# Properties predicted by machine learning

* Fr2EuAgBr6 (Fm-3m): ML-r2SCAN+rVV10 volume 35 Å³ per atom
* Ti15Si3Rh42C7 (I4mm): ML-r²SCAN volume 13 Å³ per atom
* BaCr2WO6 (Pbam): ML-r2SCAN+U volume 13 Å³ per atom
* RbBiBeTe3 (Cmcm): ML-HSE06+D3 volume 32 Å³ per atom
* Sc3AsTe2 (C2/m): ML-r²SCAN volume 24 Å³ per atom
* Sr4Co4RuO13 (Cm): ML-r2SCAN+U volume 12 Å³ per atom
* Ag3ScGeNb5 (P21/c): ML-r²SCAN volume 18 Å³ per atom
* Tl4Nb2Te11 (P-1): ML-r2SCAN+rVV10 volume 33 Å³ per atom